Estimated by a model fitted to DFT

PdGa(111) on a Nd₂O₂S(0001) substrate / estimated r2SCAN+rVV10 (remark: this method failed a lab check: work of separation) / W_sep: 1.34 J m⁻²
HfRu(100) on a CoGe(110) substrate / estimated r2SCAN+rVV10 / W_sep: 4.31 J m⁻²
ZrSi₂(001) on an In₂S₃(001) substrate / estimated r2SCAN+rVV10 (remark: this method failed a lab check: work of separation) / W_sep: 0.91 J m⁻²
BaSiN₂(010) on a Zn₂PN₃(100) substrate / estimated r2SCAN+rVV10 / W_sep: 0.6 J m⁻²
MgAg(100) on a ZnF₂(100) substrate / estimated r2SCAN+rVV10 (remark: this method failed a lab check: work of separation) / W_sep: 1.43 J m⁻²
Hf₅Ge₃(101̄0) on a Sn(110) substrate / estimated r2SCAN+rVV10 / W_sep: 2.72 J m⁻²
CuGaSe₂(110) on an YScO₃(001) substrate / estimated r2SCAN+rVV10 / W_sep: 1.27 J m⁻²
Fm-3m ZrB12(100) on Pmmn Cu3Ge(001) / estimated r2SCAN+rVV10 / W_sep: 2.57 J m⁻²